1. Al0.0625Ga0.9375As0.3125P0.6875–Al0.625Ga0.375P heterointerface on a (001) GaAs substrate: ML-HSE06 + SOC (remark: this method failed a lab check) hole barrier from the first layer into the second 0.45 eV
2. Sr2ZnSbAs (No. 36): ML-r2SCAN and r2SCAN+rVV10 static dielectric constant 16.1